Surrogate-model predictions

Task: estimate the ML-r2SCAN+rVV10 result for orthorhombic ZrPtGe(001) on hexagonal SrAg5(10-10).
Answer: work of separation 2.07 J/m²

Q: What does ML-r2SCAN+rVV10 give for fcc Pb(111) on orthorhombic RuB2(100)?
A: The work of separation is 1.81 J/m².

Task: estimate the ML-r2SCAN+rVV10 result for monoclinic BaBiO3(111) on spinel ZnRh2O4(110).
Answer: work of separation 2.39 J/m²

Task: estimate the ML-r2SCAN+rVV10 result for tetragonal Ti5Te4(110) on rhombohedral UO2F2(0001) (remark: this method failed a lab check: work of separation).
Answer: work of separation 0.7 J/m²

Q: What does ML-r2SCAN+rVV10 give for cubic YPt3(100) on fcc Cu(111)?
A: The work of separation is 3.66 J/m².

Task: estimate the ML-r2SCAN+rVV10 result for the La(001)/rock salt-structured LiF(001) interface (remark: this method failed a lab check: a work of adhesion's change between two substrates).
Answer: work of separation 0.28 J/m²

Task: estimate the ML-r2SCAN+rVV10 result for Im-3m Mo(110) on Pnma Ni2Si(101).
Answer: work of separation 4.6 J/m²

Task: estimate the ML-r2SCAN+rVV10 result for cubic Cu3Au(110) on anti-ThCr2Si2-type Gd2BiO2(101).
Answer: work of separation 1.51 J/m²

Q: What does ML-r2SCAN+rVV10 give for P-43m Cu3TaS4(100) on I-42d ZnGeP2(100)?
A: The work of separation is 0.86 J/m².

Task: estimate the ML-r2SCAN+rVV10 result for tetragonal YB4(100) on tetragonal V3B2(100).
Answer: work of separation 3.55 J/m²

Task: estimate the ML-r2SCAN+rVV10 result for cubic Ir(111) on tetragonal Mo5Ge3(101).
Answer: work of separation 4.88 J/m²

Task: estimate the ML-r2SCAN+rVV10 result for tetragonal CuGaS2(101) on orthorhombic TcP3(100).
Answer: work of separation 0.84 J/m²

Q: What does ML-r2SCAN+rVV10 give for Pm-3m YAg(111) on Fm-3m SrS(100) (remark: this method failed a lab check: work of separation)?
A: The work of separation is 1.02 J/m².

Q: What does ML-r2SCAN+rVV10 give for fcc Au(100) on β-Mo2N(001)?
A: The work of separation is 2.96 J/m².

Q: What does ML-r2SCAN+rVV10 give for rhombohedral Y2C(0001) on cubic PrN(100) (remark: this method failed a lab check: work of separation)?
A: The work of separation is 1.37 J/m².

Task: estimate the ML-r2SCAN+rVV10 result for Pm-3m Fe4N(110) on I4/mmm Rb2HgO2(110) (remark: this method failed a lab check: work of separation).
Answer: work of separation 2.03 J/m²

Q: What does ML-r2SCAN+rVV10 give for orthorhombic MoP2(010) on rhombohedral Fe2O3(01-12) (remark: this method failed a lab check: work of separation)?
A: The work of separation is 0.96 J/m².

Task: estimate the ML-r2SCAN+rVV10 result for rock-salt ErAs(100) on monoclinic TiO(20-1).
Answer: work of separation 1.93 J/m²

Task: estimate the ML-r2SCAN+rVV10 result for rhombohedral GeTe(11-20) on pyrite-type PtAs2(110).
Answer: work of separation 1.32 J/m²

Task: estimate the ML-r2SCAN+rVV10 result for Cmcm YGe3(001) on P4/mmm CuAu(001).
Answer: work of separation 2.89 J/m²

Task: estimate the ML-r2SCAN+rVV10 result for the Ni(001)/anti-CdI2-structured Nb2C(01−11) interface (remark: this method has passed no lab check, and failed one on pairs that react).
Answer: work of separation 4.24 J/m²

Task: estimate the ML-r2SCAN+rVV10 result for the Ce(111)/BN(110) (zinc blende type) interface (remark: this method failed its lab check).
Answer: work of separation 1.96 J/m²

Task: estimate the ML-r2SCAN+rVV10 result for orthorhombic BaPd(010) on cubic CoSi2(111).
Answer: work of separation 1.58 J/m²

Task: estimate the ML-r2SCAN+rVV10 result for cubic HfC(100) on tetragonal BaCu2O2(112) (remark: this method failed a lab check: work of separation).
Answer: work of separation 1.45 J/m²